Machine-learning estimates, not calculations

Compound; System; Theory; Remark; Energy of the +1/0 transition above the valence band top [eV]
ferroelectric orthorhombic HfO2; F on O's site next to La on Hf's site; ML-predicted HSE06; shallow levels aren't counted; 0.56